Machine-learning estimates, not calculations

Formula	Theory	Remark	Result
YB6(110)/V5Si3(110) interface	ML-r2SCAN+rVV10	-	work of separation (WoS) 4.3 J m⁻²
TiN(100)/BaAg5(10-10) interface	ML-r2SCAN+rVV10	-	work of separation (WoS) 1.2 J m⁻²
In(101)–Ni2B(112) (CuAl2 type) interface	ML-r2SCAN+rVV10	this method has passed no lab check, and failed one on pairs that react	interfacial cleavage energy 2.6 J m⁻²
V(111)/SrF2(111) interface	ML-r2SCAN+rVV10	this method failed a lab check: work of separation	work of separation (WoS) 1.6 J m⁻²